Estimated by a model fitted to DFT

F-43m NbRuSb(100) on P-4m2 InGaSb2(112) [zincblende (110)]
functional: ML-r²SCAN+rVV10
work of separation: 1.45 J/m²